Estimates, from a fitted model

ML-estimated static dielectric constant ε_s:
Ba₇CaIr₂O₁₂ = 16.6
Rb₃Co₄Mo₆As₂O₂₈ = 8.1
CaCo₀.₉₂Al₀.₁₆Si₁.₈₈Ge₀.₀₄O₆ = 8.4
NdH₂FO₂ = 12.0
Sr₄Si₃H₂O₁₁ = 8.5
Sb₂Br₈O = 6.1
YbSiTaS₆ = 16.7
SiNi₄Pd₆O₁₈ = 11.1
MgW₂MoSe₈ = 15.8
SrNi₃Se₄O₁₂ = 8.3
Sr₄NdB₃O₁₀ = 11.0
Hf₀.₈₅Pt₀.₁₅O₂ = 18.4
LuCr2O4 = 13.1
Rb₆Al₃As₅ = 10.8
Dy3B5O12 = 9.4
Rb₂CrS₄ = 7.6